Estimated by a model fitted to DFT

{"compound": "wurtzite gallium mononitride", "system": "vacancy–Ta defect pair (V(Ga)–Ta(Ga))", "method": "ML-DFT-HSE06", "E_bind for neutral defects (energy cost of separating the pair) [eV]": 4.97}
{"compound": "zinc blende gallium monoarsenide", "system": "F–Ag defect pair (F(As)–Ag(Ga))", "method": "estimated DFT-HSE06", "E_bind for Ag(Ga)⁻¹ + F(As)⁺² → (Ag(Ga)-F(As))⁺¹ (energy cost of separating the pair) [eV]": 1.6}
{"compound": "monoclinic ZrO2", "space_group": "P21/c", "system": "vacancy of O next to a vacancy of O", "method": "ML-DFT-HSE06", "E_bind for V(O)⁻¹ + V(O)⁻¹ → (V(O)-V(O))⁻² (energy cost of separating the pair) [eV]": 0.21}
{"compound": "B1 magnesium monoxide", "system": "C–B defect pair (C(O)–B(Mg))", "method": "ML-DFT-HSE06", "remark": "shallow levels aren't counted", "(+1/+3) thermodynamic transition level above the valence band edge [eV]": 2.64}
{"compound": "wurtzite AlN", "space_group": "P63mc", "system": "Mo on Al's site next to Sn on Al's site", "method": "estimated DFT-HSE06", "E_bind for Mo(Al)⁰ + Sn(Al)⁻¹ → (Mo(Al)-Sn(Al))⁻¹ (energy cost of separating the pair) [eV]": 0.83}
{"compound": "diamond (carbon)", "system": "K–Au defect pair (Kᵢ–Au(C))", "method": "ML-DFT-HSE06", "remark": "shallow levels aren't counted", "(0/+1) thermodynamic transition level below the conduction band edge [eV]": 4.35}
{"compound": "4H-carborundum", "system": "Ta–Au defect pair (Ta(Si)–Au(C))", "method": "ML-DFT-HSE06", "E_bind for Au(C)⁺¹ + Ta(Si)⁺¹ → (Au(C)-Ta(Si))⁺² (energy cost of separating the pair) [eV]": 0.51}
{"compound": "monoclinic gallium sesquioxide", "system": "Mo–Al defect pair (Mo(Ga)–Al(Ga))", "method": "ML-DFT-HSE06", "E_bind for Fermi level at the host's own trapped hole's level (energy cost of separating the pair) [eV]": -0.08}
{"compound": "diamond cubic elemental silicon", "space_group": "Fd3̄m", "system": "Si–Ag defect pair (Siᵢ–Ag(Si))", "method": "surrogate DFT-HSE06", "E_bind for neutral defects (energy cost of separating the pair) [eV]": 3.09}
{"compound": "β-trisilicon tetranitride", "system": "I–Hf defect pair (I(N)–Hf(Si))", "method": "ML-estimated DFT-HSE06", "E_bind for Hf(Si)⁰ + I(N)⁺¹ → (Hf(Si)-I(N))⁺¹ (energy cost of separating the pair) [eV]": 1.15}
{"compound": "baddeleyite-type hafnium(IV) oxide", "system": "K–F defect pair (K(Hf)–F(O))", "method": "ML-DFT-HSE06", "E_bind for F(O)⁺¹ + K(Hf)⁺¹ → (F(O)-K(Hf))⁺² (energy cost of separating the pair) [eV]": 0.43}
{"compound": "monoclinic hafnium zirconate", "space_group": "Pc", "system": "H–B defect pair (Hᵢ–B(Hf)), compositionally ordered alloy", "method": "surrogate DFT-HSE06", "remark": "shallow levels aren't counted", "(+1/+2) thermodynamic transition level above the valence band edge [eV]": 0.73}
{"compound": "CuAu-I ordered InGaAs₂", "space_group": "P4̄m2", "system": "Si–K defect pair (Si(In)–K(In)), compositionally ordered alloy", "method": "ML-predicted DFT-HSE06", "remark": "shallow levels aren't counted", "(−1/0) thermodynamic transition level above the valence band edge [eV]": 0.16}
{"compound": "corundum aluminum(III) oxide", "system": "migration of the Nb(Al)–V(Al) pair, singly negative", "method": "surrogate DFT-r2SCAN", "migration barrier [eV]": 2.76}
{"compound": "wurtzite zinc monoxide", "system": "migration of the Nb(Zn)–V(Zn) pair, doubly negative", "method": "ML-predicted DFT-r2SCAN", "migration barrier [eV]": 1.34}
{"compound": "alpha-quartz silicon(IV) oxide", "space_group": "P3₂21", "system": "S–Ag defect pair (S(O)–Ag(Si))", "method": "ML-DFT-HSE06", "E_bind for Ag(Si)⁺¹ + S(O)⁺² → (Ag(Si)-S(O))⁺³ (energy cost of separating the pair) [eV]": 6.92}
{"compound": "rhombohedral LaAlO3", "space_group": "R-3c", "system": "interstitial Mn next to interstitial Ni", "method": "ML-predicted DFT-HSE06", "E_bind for neutral defects (energy cost of separating the pair) [eV]": 0.52}
{"compound": "cubic diindium trioxide", "system": "Y–N defect pair (Y(In)–N(O))", "method": "ML-estimated DFT-HSE06", "remark": "shallow levels aren't counted", "(−1/0) thermodynamic transition level above the valence band edge [eV]": 2.04}
{"compound": "diamond-cubic germanium", "system": "migration of the Si interstitial, doubly positive", "method": "ML-DFT-r2SCAN", "migration barrier [eV]": 1.18}
{"compound": "tetragonal hafnium(IV) silicate", "space_group": "I4₁/amd", "system": "Zn–Sb defect pair (Zn(Hf)–Sb(Si))", "method": "ML-DFT-HSE06", "remark": "shallow levels aren't counted", "(−3/−1) thermodynamic transition level above the valence band edge [eV]": 5.37}
{"compound": "cubic Y2O3", "space_group": "Ia-3", "system": "interstitial H next to interstitial N", "method": "ML-DFT-HSE06", "E_bind for Hᵢ⁺¹ + Nᵢ⁺² → (Hᵢ-Nᵢ)⁺³ (energy cost of separating the pair) [eV]": -0.42}
{"compound": "zinc blende SiGe", "space_group": "F4̄3m", "system": "Cu–vacancy defect pair (Cuᵢ–V(Si)), compositionally ordered alloy", "method": "ML-predicted DFT-HSE06", "E_bind for V(Si)⁻² + Cuᵢ⁺¹ → (V(Si)-Cuᵢ)⁻¹ (energy cost of separating the pair) [eV]": 1.75}
{"compound": "rutile germanium(IV) oxide", "system": "Ca–Ca defect pair (Ca(Ge)–Ca(Ge))", "method": "ML-predicted DFT-HSE06", "E_bind for Fermi level at the valence band maximum (energy cost of separating the pair) [eV]": 1.46}
{"compound": "InGaZnO4", "space_group": "P2/m", "system": "Zr on In's site next to a vacancy of In, an ordered alloy", "method": "ML-DFT-HSE06", "E_bind for neutral defects (energy cost of separating the pair) [eV]": 2.21}